Predictions of a model fitted to DFT for possibly hypothetical materials (not simulated directly):

Calculations on the Ti6NbVSi2Ge2(110) surface in P4mm, no. 99 with ML-DFT-r2SCAN yield a vacuum work function of 4.11 eV.

Calculations on a (131)-oriented surface of La-Ni-Ag compound LaNiAg in Cmcm, no. 63 with ML-DFT-r2SCAN yield a vacuum work function of 3.09 eV.

Calculations on the (0001) surface of Al2V6GaReGe in P-6m2 with ML-DFT-r2SCAN yield a vacuum work function of 4.50 eV.

With ML-DFT-r2SCAN, we obtain for a (01-14)-oriented surface of Pd-Cu-Sn compound PdCuSn2 in P-3m1, no. 164 a vacuum work function of 4.43 eV.

With ML-DFT-r2SCAN, we obtain for a (2-1-11)-oriented surface of Sr-Mg-Ga compound SrMg3Ga2 in P-31m, no. 162 a vacuum work function of 3.47 eV.

Calculations on the Hf2PoI2(0001) surface in R3m, no. 160 with ML-r2SCAN+rVV10 yield a vacuum work function of 3.25 eV.

With ML-DFT-r2SCAN, we obtain for the P3SSn2(10-10) surface in P-62m, no. 189 a vacuum work function of 4.54 eV.

With ML-DFT-r2SCAN, we obtain for a (010)-oriented surface of lanthanum yttrium germanide (LaYGe3) in Cmcm, no. 63 a vacuum work function of 2.79 eV.